These calculated values have been blurred a little, so none is exact

4H-silicon carbide, (P_Si–F_C) defect complex; approximate HSE06; transition level below conduction band (+3/+2): 2.57 eV
zinc-blende InP [F-43m], Si on In's site next to a vacancy of In; approximate HSE06 (remark: Si_In–v_In can rearrange into a lower defect; v_In can rearrange into a lower defect); binding energy (positive if they attract) (Si_In(+1) + v_In(-1) → Si_In–v_In(0)): 0.67 eV
bixbyite scandium oxide, (H_i–F_O) defect complex; approximate HSE06; binding energy (positive if they attract) (F_O(+1) + H_i(-1) → F_O–H_i(0)): 0.36 eV
cubic gallium arsenide, (Si_Ga–B_Ga) defect complex; approximate HSE06; binding energy (positive if they attract) (B_Ga(0) + Si_Ga(+1) → B_Ga–Si_Ga(+1)): -0.11 eV